Rough figures, taken from calculations and perturbed at random

Formula	Symmetry	Case	Theory	Remark	Result
beta-Ga2O3	-	Be substituting for Ga adjacent to Ge substituting for Ga (BeGa–GeGa)	approximate HSE06	-	Eb (positive means attraction) for Be_Ga^0 + Ge_Ga^+ → (Be_Ga-Ge_Ga)^+ 0.08 eV
diamond cubic Si	Fd-3m	Bi on Si's site next to Te on Si's site	approximate HSE06	-	Eb (positive means attraction) for neutral defects 0.37 eV
Ge	-	substitutional Sn adjacent to a F interstitial (Sn_Ge–F_i)	approximate HSE06	-	Eb (positive means attraction) for Fermi energy at the valence band edge -0.4 eV
4H-SiC	-	As substituting for Si adjacent to F substituting for C (AsSi–FC)	approximate HSE06	at or just beyond a band edge in HSE06	acceptor ionization energy (0/-) 2.94 eV
InGaZnO4	No. 10	Al substituting for Zn adjacent to Li substituting for Zn (AlZn–LiZn), alloy in an ordered configuration	approximate HSE06	-	Eb (positive means attraction) for neutral defects 2.48 eV
hexagonal La2O3	-	O vacancy defect (VO)	approximate HSE06	-	charge-state transition level (0/2-) referenced to the VBM 5.18 eV
2H-WS2	-	N substituting for S adjacent to Ta substituting for W (NS–TaW)	approximate HSE06	-	Eb (positive means attraction) for neutral defects 0.17 eV
θ-Al2O3	C2/m	Ga on Al's site next to interstitial H	approximate HSE06	-	Eb (positive means attraction) for Ga_Al^0 + H_i^- → (Ga_Al-H_i)^- 0.05 eV
monoclinic HfO2	-	C substituting for O adjacent to an O vacancy defect (CO–VO)	approximate HSE06	-	charge-state transition level (0/-) under the CBM 1.47 eV
GaN	-	As substituting for N adjacent to Zn substituting for Ga (AsN–ZnGa)	approximate HSE06	As_N–Zn_Ga can rearrange into a lower defect	Eb (positive means attraction) for Fermi energy at mid-gap 0.25 eV
tetragonal SrTiO3	I4/mcm	vacancy of Sr next to interstitial H	approximate HSE06	sensitive to the host's soft mode; the perfect host can distort, which the reference lacks; the host may rearrange around v_Sr–H_i(+1)	charge-state transition level (+/-) referenced to the VBM 0.69 eV
GaAs	-	Be substituting for Ga adjacent to Si substituting for As (BeGa–SiAs)	approximate HSE06	-	Eb (positive means attraction) for neutral defects 0.05 eV
fluorite-type CoSi2	-	diffusion of the Zn_Co-Vac_Co complex	approximate r2SCAN	-	migration barrier for 3D percolation 3.05 eV
zinc-blende BAs	-	migration of the W interstitial, net charge 0	approximate r2SCAN	In r2SCAN the search met a form with two or more host atoms on other elements' sites, 2.8 eV under the path's top	migration barrier for 3D percolation 3.15 eV
zinc-blende ZnS	-	diffusion of the Mg_Zn-Vac_Zn complex, doubly negative	approximate HSE06	-	migration barrier for 3D percolation 0.73 eV
rhombohedral LaAlO3	R-3c	N on O's site next to a vacancy of Al	approximate HSE06	-	charge-state transition level (3-/4-) referenced to the VBM 3.07 eV